Surrogate-model predictions

crystal; space group; case; functional; remark; (-/2-) CTL above the VBM [eV]
monoclinic HfO2; P21/c; interstitial Co next to interstitial Ni; ML-predicted HSE06 hybrid DFT; shallow levels aren't counted; 5.5